an ML model of the study of adsorption in HSE06+D4 (starting from r2SCAN's structures) predicts that a (100) slab of SrHfO3 (space group I4/mcm, tetragonal) has an adsorption energy ΔE_Cl calculated with HSE06+D4 of -0.2 eV. ML-r2SCAN+rVV10 predicts that Sn(OH)Br (space group P21/m, monoclinic) has an estimated energy band gap of 2.7 eV. ML-r2SCAN+rVV10 predicts that Tl2Se3 (space group P-1, triclinic) (temperature: 300 K) has a κ_lat without phonon-isotope scattering of 0.3 W m⁻¹ K⁻¹. ML-DFT (PBEsol) gives the (010) surface of Sr3Mg4Pt4 (space group Immm) a vacuum work function of 3.1 eV. ML-r2SCAN+D3 gives amorphous Ge30Si13Se36S21 (remark: a learned potential made the glass) a formation energy per atom of -0.3 eV/atom. an ML model of a dielectric-dependent hybrid + SOC predicts that the β-AlGa0.75In0.25O3/β-Al1.5In0.25Ga0.25O3 heterojunction on a (−201) β-AlGaO3 substrate (remark: this method failed a lab check) has a valence band step from β-Al1.5In0.25Ga0.25O3 to β-AlIn0.25Ga0.75O3 of 0.1 eV. ML-r2SCAN on a learned potential's paths predicts that N vacancy diffusion in Ta3Cr3N (space group Fd-3m, cubic) (path: the easiest) has a diffusion energy barrier of 3.3 eV. ML-r2SCAN+rVV10 predicts that Mg2CdSSe2 (space group P21) (at 300 K) has a κ_lat without phonon-isotope scattering of 6 W m⁻¹ K⁻¹. ML-hybrid DFT (HSE06) predicts that NaAsWO6 (space group P312, trigonal) has a heat of formation of -1.7 eV/atom. ML-r2SCAN with HSE06's shift gives a-Ga9Sb7Te80Se4 (remark: a learned potential made the glass; this method failed a lab check) an estimated optical band gap (Tauc) of 0.6 eV. ML-r2SCAN+rVV10 gives a-Ga48Al19Te33 (remark: a learned potential made the glass) a Young modulus of 54 GPa. ML-DFT (PBEsol) predicts that Hf4Zr5C6 (space group Cm, monoclinic) has a heat of formation of -0.8 eV/atom. ML-r2SCAN with HSE06 band edges predicts that a ScSb contact to AlN (000-1) (remark: this method failed a lab check) has an Ec − EF at the interface of 2.1 eV. ML-r2SCAN with HSE06's shift gives amorphous 49.7HfO2·48.7BaO·1.5Sc2O3 (remark: a learned potential made the glass; this method failed a lab check) an estimated optical band gap (Tauc) of 5.1 eV. ML-DFT (r2SCAN) predicts that Fr4AmO5 (space group C2) (temperature: 300) has an average LTC at 300 K excluding isotope scattering, from r2SCAN Boltzmann transport calculations of 0.8 W m⁻¹ K⁻¹. ML-r2SCAN with hybrid band edges gives amorphous Hf0.9Mg0.1O1.9 deposited on InAlAs2 (remark: a learned potential made the glass; this method failed a lab check) a conduction band offset (barrier for electrons) of 1.9 eV. ML-DFT (r2SCAN) gives a dilute Cu solute in Sc (space group Im-3m) a ΔH_sol (elemental solute reference) of 0.1 eV. ML-DFT (r2SCAN) predicts that a (110) slab of YTa3As6 (space group Pmc21, orthorhombic) has a surface energy per unit area of 1.0 J/m^2. ML-DFT (r2SCAN) gives Ba7La2Mg6Ag3 (space group I-4, tetragonal) a heat of formation of -0.1 eV/atom. ML-DFT (r2SCAN) gives Nb67Si33 metallic glass (remark: a learned potential made the glass) a volumetric mass density of 7.1 g cm⁻³. ML-DFT (r2SCAN) gives a TaC contact to 4H-SiC (0001) an interfacial energy of 1.8 J/m^2. ML-r2SCAN+rVV10 predicts that the cubic ZnS (100)/TiAlN2 (001) [rock salt (100)] interface (remark: this method failed a lab check) has an ideal work of separation of 1.6 J/m^2. ML-DFT (r2SCAN) gives Mo6Pt2C (space group P21/c, monoclinic) a Drude plasma frequency of 2.9 eV. an ML model of a dielectric-dependent hybrid + SOC gives Y0.5Bi0.5ScO3/Ca0.5Pb0.5Hf0.25Ge0.75O3 on SrTiO3(001) (remark: this method failed a lab check) a valence band step from Ca0.5Pb0.5Hf0.25Ge0.75O3 to Y0.5Bi0.5ScO3 of 0.2 eV.